Surrogate-model predictions

According to surrogate r2SCAN, the interstitial Sn atom in charge state +4 in ZrSiO4 (space group I41/amd) (zircon-type) has a rate-limiting migration barrier of 1.39 eV.

At the estimated r2SCAN level, the As interstitial [0] in AlN (space group P63mc) (wurtzite) shows a hopping barrier for long-range diffusion of 1.23 eV.

At the ML-predicted r2SCAN level, vacancy-mediated nitrogen diffusion in CdTe (space group F-43m) (zinc-blende, on Te's site, paired with a vacancy of Te, charge +3) shows a kinetic barrier to long-range diffusion of 1.23 eV.

At the ML-HSE06 level, the Au interstitial carrying total charge -1 in TiO2 (rutile) shows a rate-limiting migration barrier of 0.94 eV.

According to estimated r2SCAN, Be substituting Hf and migrating via a Hf vacancy carrying total charge -6 in polar orthorhombic HfO2 has a migration barrier of 2.08 eV.

According to surrogate r2SCAN, the -2 state of S in interstitial configuration in SnO (space group P4/nmm) (tetragonal) has a rate-limiting migration barrier of 0.41 eV.

According to ML-predicted r2SCAN, mobile interstitial Ru in the +1 charge state in SiC (space group P63mc) (4H) has an energy barrier for diffusion (excluding formation) of 1.98 eV.

At the estimated r2SCAN level, vacancy-assisted Sb on Ag sites (with V_Ag) in fcc Ag shows a rate-limiting migration barrier of 0.59 eV.

According to ML-r2SCAN, interstitial Pd diffusion in ZnS (space group F-43m) (zinc-blende, charge +2) has a migration barrier of 0.84 eV.

According to ML-predicted HSE06, diffusing Be interstitials in charge state +2 in LiTaO3 (rhombohedral) has a migration barrier of 1.01 eV.

According to estimated HSE06, the O interstitial with charge 0 in C (space group Fd-3m) (diamond-cubic) has a long-range migration barrier of 3.69 eV.

According to ML-predicted r2SCAN, vacancy-assisted Cl on O sites (with V_O), q = +3 in rock-salt MgO has a hopping barrier for long-range diffusion of 2.3 eV.